Estimates, from a fitted model

For each compound: ML-estimated elastic stiffness c_11 [GPa]; ML-estimated total thermal conductivity [W/(m K)]
Fe0.06Ni0.94 259 100
Yb3S 73 1.9
Ba3H4O5 71 2.7
Cu0.75Ni0.25CrO2 (R-3m, #166) 239 3.9
Sn2Sb2O7 173 3.7
Er2Ti2GeO9 291 1.9
YNi2B2O 326 20
Mg0.78Ir0.22 116 27
K2AgBiCl6 (Fm-3m) 41.7 0.43
Na2HfF6 (sodium hexafluorohafnate) (P-3m1, #164) 81 2.5
Sr0.98Ba0.02Br2 55 1.1
Li2ZnB4O8 119 3.0
MoNbOs 444 17
Ba5ClNb3O12 (P63/m) 104 1.4
Mo3Sb5.4Te1.6 182 4.0
Cu2SiO4 266 5.4
CdBr 30.9 1.1
Fe0.14Co0.86 247 110
KLiWO4 (lithium potassium tungstate) 52 1.8
MgNb2Pb3S9 65 0.68
CaIF 66 2.3
Rb2AgBiCl6 (rubidium silver bismuth chloride) 43.1 0.43
SrAl2In9 62 19
Nb1.7Ge2.3 280 8
Pt0.6Rh0.4 397 90
F2 6.3 2.3
La0.95Rh0.05Cu0.97Pt2 184 18
NbN2 (niobium dinitride) 609 31
TbCoS3 148 2.3
CeGe2Cu3 172 16
LiB2 (P63/mmc, #194) 299 51
Sc3Be2F13 178 6.0